Surrogate-model predictions

At the ML-estimated HSE06 level, an interstitial Na atom in the first coordination shell of Hf on the Zr sublattice in zircon, ZrSiO4 (remark: shallow levels aren't counted) shows a ε(0/-1) referenced to the valence band edge of 5.97 eV.

At the ML-estimated HSE06 level, a Li atom occupying a W site paired with Y at a W site in bulk 2H-WS2 (remark: shallow levels aren't counted) shows a -1/-2 level relative to the VBM of 0.79 eV.

According to ML-estimated HSE06, a complex of a Cl_O substitution and a C atom at an interstitial site in anatase TiO2 (remark: shallow levels aren't counted) has a transition level above valence band (+5/+3) of 2.86 eV.

According to ML-predicted HSE06, indium at a boron site paired with a titanium atom occupying a boron site in hexagonal BN (remark: shallow levels aren't counted) has a ε(0/-1) above the valence band maximum of 4.26 eV.

According to ML-estimated HSE06, a complex of Sr at a site normally held by Al and substitutional Mn on the Al site at nearest-neighbour separation in wurtzite AlN (remark: shallow levels aren't counted) has a transition level above valence band (+1/0) of 1.22 eV.

According to surrogate HSE06, the Ti-on-Si substitution next to the Bi_C substitutional defect in 3C-SiC (remark: shallow levels aren't counted) has a (+1/0) level measured from the valence band maximum of 2.05 eV.

According to ML-predicted HSE06, Ga substituting for O paired with N in place of one O atom in Cu2O (Pn-3m) (remark: shallow levels aren't counted) has a thermodynamic +2/0 level above the valence band of 0.75 eV.

At the surrogate HSE06 level, a complex of an In atom occupying a Si site and a Sc_Si substitution in Si2N2O (Cmc21) (remark: shallow levels aren't counted) shows a E(-1/-2) − E_VBM of 2.03 eV.